Approximate values from a learned model for possibly hypothetical materials (not simulated directly).

- VC (001) covered by TiN (001): ML-r2SCAN+rVV10 (remark: this method failed a lab check) interfacial work of separation 1.4 J m-2
- Sb(0001) on B-ended MgB2(0001) (aluminium diboride structure): ML-r2SCAN+rVV10 (remark: this method failed a lab check) interfacial work of separation 1.3 J m-2
- Ta₂O₅ (111) covered by Ir (111): ML-r2SCAN+rVV10 (remark: this method failed a lab check) interfacial work of separation 1.2 J m-2
- Rh(001) on NiGe(111) (MnP structure): ML-r2SCAN+rVV10 (remark: this method failed a lab check) interfacial work of separation 4.0 J m-2